Values estimated by a neural network for materials that may not exist.

formula, functional, remark, W_sep [J m-2]
P63/mcm Ti5Si3(10-10) on I4/mmm Ca2ZnN2(001), ML-r²SCAN+rVV10, this method failed a lab check, 2.56
"AgGaTe2(110) [I-42d]/BaSnO3(100) [Pm-3m], coincidence cell 3", ML-r²SCAN+rVV10, this method failed a lab check, 0.83
Ni3C(01-12) [R-3c]/BAs(110) [F-43m], ML-r²SCAN+rVV10, this method failed a lab check, 2.94
"Bi2SiO5(100) [Cmc21]/C(110) [Fd-3m], coincidence cell 2", ML-r²SCAN+rVV10, this method failed a lab check, 2.58
Ti(0001) [P63/mmc]/CuInS2(110) [I-42d], ML-r²SCAN+rVV10, this method failed a lab check, 3.11
FePd(001) [P4/mmm]/GaSe(0001) [P-6m2], ML-r²SCAN+rVV10, this method failed a lab check, 1.01
MgBr2(0001) [P-3m1]/TaSb2(10-1) [C2/m], ML-r²SCAN+rVV10, this method failed a lab check, 0.21
MoC(11-20) [P-6m2]/SrCN2(11-20) [R-3m], ML-r²SCAN+rVV10, this method failed a lab check, 1.45
"Ta2C(10-10) [P-3m1]/HoAuSn(110) [F-43m], coincidence cell 2", ML-r²SCAN+rVV10, this method failed a lab check, 3.31
Mg(0001) [P63/mmc]/Bi2O2Se(101) [I4/mmm], ML-r²SCAN+rVV10, this method failed a lab check, 1.04
P4/mmm MnAl(001) on P42/mnm ZnF2(100), ML-r²SCAN+rVV10, this method failed a lab check, 1.72
VB(010) [Cmcm]/RbSmSe2(11-20) [R-3m], ML-r²SCAN+rVV10, this method failed a lab check, 1.43